Surrogate-model predictions

P63/mcm Y5Si3(10-10) on Cmcm ScSi(001); ML-r2SCAN+rVV10; interfacial work of separation 2.02 J/m²
tetragonal Y2BiO2 (101)/hexagonal Zr3Al3C5 (0001) interface; ML-r2SCAN+rVV10; interfacial work of separation 1.58 J/m²
bcc Cr (110)/chalcopyrite MgGeP2 (100) interface; ML-r2SCAN+rVV10 (remark: this method failed a lab check: work of separation); interfacial work of separation 2.47 J/m²
fcc Th (100)/cubic HfO2 (111) interface; ML-r2SCAN+rVV10 (remark: this method failed a lab check: work of separation); interfacial work of separation 1.23 J/m²